Predictions of a model fitted to DFT for known or invented materials (not calculations)

Task: estimate the ML-r2SCAN+rVV10 result for Sr14Sn3As12 (space group R3).
Answer: gap slope with pressure -6 meV/GPa

Task: estimate the ML-r2SCAN+rVV10 result for NiC4O4Cl2 (space group C2/c).
Answer: gap slope with pressure -65 meV/GPa

Q: What does ML-r2SCAN+rVV10 give for NiGa4Sb4Se (space group R3m)?
A: The gap slope with pressure is 33 meV/GPa.

Q: What does ML-r2SCAN+rVV10 give for RuSI2 (space group Immm)?
A: The gap slope with pressure is -29 meV/GPa.

Task: estimate the ML-r2SCAN+rVV10 result for Cs2Ga6Ge3S14 (space group P1).
Answer: gap slope with pressure 17 meV/GPa

Task: estimate the ML-r2SCAN+U result for Sr6NiRu2O12 (space group C2/m).
Answer: gap slope with pressure -7 meV/GPa

Task: estimate the ML-r2SCAN result for CuZn2GaSe4 (space group I-42m).
Answer: gap slope with pressure 72 meV/GPa

Q: What does ML-r2SCAN give for SrSc2S4 (space group Pnma)?
A: The gap slope with pressure is -31 meV/GPa.

Task: estimate the ML-r2SCAN result for K3Zn2HF6 (space group I4/mmm).
Answer: gap slope with pressure 46 meV/GPa

Q: What does ML-r2SCAN give for GaScCF2 (space group P1)?
A: The gap slope with pressure is 13 meV/GPa.

Q: What does ML-r2SCAN give for Al15Ga7C3N26 (space group R-3m)?
A: The gap slope with pressure is 25 meV/GPa.

Q: What does ML-r2SCAN give for Gd3NS3 (space group Pnma)?
A: The gap slope with pressure is -62 meV/GPa.

Task: estimate the ML-r2SCAN+U result for TlNi2GeVO7 (space group R-3).
Answer: gap slope with pressure -61 meV/GPa

Q: What does ML-r2SCAN+rVV10 give for Al2Te2Se (space group R3m)?
A: The gap slope with pressure is -81 meV/GPa.

Q: What does ML-r2SCAN give for CaHf2SnO6 (space group Amm2)?
A: The gap slope with pressure is -22 meV/GPa.

Q: What does ML-r2SCAN+rVV10 give for Na9GeAu15SeS12 (space group R-3m)?
A: The gap slope with pressure is -92 meV/GPa.